Surrogate-model predictions

estimated r²SCAN+rVV10 gives hexagonal TiB2(10-12) deposited on cubic SrS(100) (remark: this method failed a lab check: work of separation) a work of separation of 1.4 J/m².

estimated r²SCAN+rVV10 gives tetragonal Ti4O5(001) deposited on cubic MgPd(110) a work of separation of 1.7 J/m².

estimated r²SCAN+rVV10 gives the Sr(111)/LaOCl(001) interface (remark: this method failed a lab check: a work of adhesion's change between two substrates) a work of separation of 0.4 J/m².

estimated r²SCAN+rVV10 predicts that cubic LaPb3(110) deposited on orthorhombic LaLuO3(100) (remark: this method failed a lab check: work of separation) has a work of separation of 1.1 J/m².

estimated r²SCAN+rVV10 gives rhombohedral Y2C(10-14) deposited on HfO2(010) (Pbca) (remark: this method failed a lab check: work of separation) a work of separation of 2.8 J/m².

estimated r²SCAN+rVV10 gives trigonal TiS2(0001) deposited on rhombohedral ScCl3(0001) a work of separation of 0.2 J/m².

estimated r²SCAN+rVV10 predicts that I4/mcm Co2B(101) on I4/m Zr5Te4(110) has a work of separation of 2.3 J/m².

estimated r²SCAN+rVV10 predicts that tetragonal AlInAs2(001) [zincblende (100)] deposited on cubic ScNiSb(110) has a work of separation of 1.1 J/m².

estimated r²SCAN+rVV10 gives cubic AuZn(110) deposited on cubic NaF(100) (remark: this method failed a lab check: work of separation) a work of separation of 0.4 J/m².

estimated r²SCAN+rVV10 gives trigonal Sc2C(0001) deposited on orthorhombic Ge2ON2(110) (remark: this method failed a lab check: work of separation) a work of separation of 3.5 J/m².

estimated r²SCAN+rVV10 gives hexagonal MgB2(10-11) deposited on cubic Mg3NF3(100) (remark: this method failed a lab check: work of separation) a work of separation of 1 J/m².

estimated r²SCAN+rVV10 predicts that tetragonal Zr9S2(001) deposited on cubic OsSi(100) (remark: this method failed a lab check: work of separation) has a work of separation of 4.7 J/m².